Estimated by a model fitted to DFT

compound, theory, work of separation [J m-2]
In(001)/YPo(100), ML-r2SCAN+rVV10, 1.11
Fm-3m PtIn2(111) on P63/mmc AuSn(10-11), ML-r2SCAN+rVV10, 1.52